# Output of a DFT surrogate for possibly hypothetical materials (not simulated directly)

At the ML-r²SCAN level, LaAl$_2$ (space group P6$_3$/mmc) shows a lightness in the CIE L*a*b* color space of 83.
According to ML-r²SCAN, AgGaO$_2$ (space group R-3m) (at a temperature of 300 K) has an isochoric volumetric heat capacity of 2.8 MJ/(m³ K).
According to ML-r2SCAN+rVV10 shifted to the HSE06 gap, Be$_6$BPO$_4$N$_4$ (space group P3m1) has an ideal solar cell efficiency for a 0.5 μm thick absorber with direct absorption only of 0 %.
At the ML-r2SCAN+U level, Rb$_2$Hg$_3$V$_2$S$_8$(SH)$_2$ (space group C2/m) shows an elastic constant C$_{66}$ of 9 GPa.